Machine-learning estimates, not calculations

[ML-r2SCAN+rVV10] F-43m SiC(100) on P-4m2 InGaSb2(001) [zincblende (100)]: W_sep = 2.6 J m⁻²
[ML-r2SCAN+rVV10] monoclinic Hf2Te (001)/cubic VIr3 (100): W_sep = 2.9 J m⁻²
[ML-r2SCAN+rVV10] cubic ScAl3 (100)/cubic Ca (100): W_sep = 1.8 J m⁻²
[ML-r2SCAN+rVV10] Ni (001) on top of V-terminated SrVO3 (001) (remark: this method has passed no lab check, and failed one on pairs that react): W_sep = 2.2 J m⁻²
[ML-r2SCAN+rVV10] hexagonal WC (10-10)/cubic HgF2 (111) (remark: this method failed a lab check: work of separation): W_sep = 1.3 J m⁻²
[ML-r2SCAN+rVV10] cubic BaF2 (111)/rhombohedral Ge4As2Te7 (0001): W_sep = 0.3 J m⁻²
[ML-r2SCAN+rVV10] tetragonal Ta5Ge3 (110)/orthorhombic SrN6 (011) (remark: this method failed a lab check: work of separation): W_sep = 1.4 J m⁻²
[ML-r2SCAN+rVV10] cubic Rb2PtCl6 (110)/SiO2 (100) [P41212]: W_sep = 0.9 J m⁻²
[ML-r2SCAN+rVV10] rhombohedral Pd20Te7 (01-12)/orthorhombic TiB (101): W_sep = 4.1 J m⁻²
[ML-r2SCAN+rVV10] cubic PtSn2 (110)/rhombohedral CaSnO3 (10-14) (remark: this method failed a lab check: work of separation): W_sep = 0.9 J m⁻²
[ML-r2SCAN+rVV10] Sc (0001) on top of B-terminated YB2 (0001) (remark: this method has passed no lab check, and failed one on pairs that react): W_sep = 7.2 J m⁻²
[ML-r2SCAN+rVV10] orthorhombic CuSe2 (010)/rhombohedral ZnSnF6 (01-12) (remark: this method failed a lab check: work of separation): W_sep = 0.3 J m⁻²
[ML-r2SCAN+rVV10] rhombohedral Ba2BiSbO6 (10-14)/cubic PbF2 (110): W_sep = 0.7 J m⁻²
[ML-r2SCAN+rVV10] W (110) [Im-3m]/rhombohedral Fe2O3 (10-11) (remark: this method failed a lab check: work of separation): W_sep = 2.8 J m⁻²
[ML-r2SCAN+rVV10] cubic NbRh3 (100)/tetragonal Ta2B (101): W_sep = 5.2 J m⁻²
[ML-r2SCAN+rVV10] cubic Pd (111)/cubic NaI (100) (remark: this method failed a lab check: work of separation): W_sep = 0.8 J m⁻²